Estimates from a network trained on simulations:

Q: What does ML-DFT-HSE06 give for V$_3$NbO$_{10}$ [#115]?
A: The estimated bandgap is 2.5 eV.

Q: What does ML-r²SCAN+rVV10 with HSE06 band edges give for a S interstitial ($\mathrm{S_{i}}$) in CeCaLi$_2$S$_4$ [#10] (remark: further charges may be stable)?
A: The trap level E$_t$ − E$_v$ (0/+1) is 0.6 eV.

Q: What does ML-r²SCAN+U give for Na3CoH6 [P21/c]?
A: The effective mass of a hole (m*$_h$) is 39 m_e.

Task: estimate the ML-DFT-r2SCAN result for the (110) surface of Ga2AsSb [I-42d].
Answer: valence band maximum below the vacuum level 4.8 eV

Q: What does ML-DFT-r2SCAN give for the interface between BeNb and amorphous HfSiO$_4$ (remark: a learned potential made the glass; this method failed a lab check)?
A: The effective work function is 4.0 eV.

Task: estimate the ML model of a dielectric-dependent hybrid+SOC result for the PbZrO$_3$/SrSn$_{0.75}$Hf$_{0.25}$O$_3$ interface (substrate: PbHfO$_3$(001)) (remark: this method failed a lab check).
Answer: barrier height for electrons going from PbZrO$_3$ to SrHf$_{0.25}$Sn$_{0.75}$O$_3$ 0.2 eV

Q: What does ML-DFT-r2SCAN give for a stack with a mixed oxide of lanthanum (50%) and tellurium (50%) between amorphous SiO$_2$ and amorphous HfO$_2$ (remark: a learned potential made the glass; this method failed a lab check; the HfO2 is largely crystalline)?
A: The threshold voltage shift is -0.63 V.

Q: What does ML-DFT-HSE06 give for a substitutional N impurity at the O site ($\mathrm{N_{O}}$) in triclinic Mo$_2$Ag$_2$O$_7$ (remark: further charges may be stable)?
A: The trap level E$_t$ − E$_v$ (0/+1) is 0.5 eV.

Task: estimate the ML-DFT-HSE06 result for Rh$_2$HgCs$_2$F$_{10}$ [#122].
Answer: estimated bandgap 3.2 eV

Task: estimate the ML model of a dielectric-dependent hybrid+SOC result for the Y$_{0.5}$La$_{0.5}$LuO$_3$/Pb$_{0.5}$Ba$_{0.5}$SnO$_3$ interface (substrate: KNbO$_3$(001)) (remark: this method failed a lab check).
Answer: barrier height for holes going from La$_{0.5}$Y$_{0.5}$LuO$_3$ to Ba$_{0.5}$Pb$_{0.5}$SnO$_3$ 0.5 eV

Q: What does ML-DFT-r2SCAN give for the (100) surface of Li2AuGe [F-43m]?
A: The E$_{vac}$ − E$_F$ is 3.5 eV.

Task: estimate the ML-DFT-HSE06 result for a substitutional Si impurity at the Ga site ($\mathrm{Si_{Ga}}$) in Ga$_4$SbAs$_3$ [#215] (remark: further charges may be stable).
Answer: trap level E$_t$ − E$_v$ (0/+1) 0.8 eV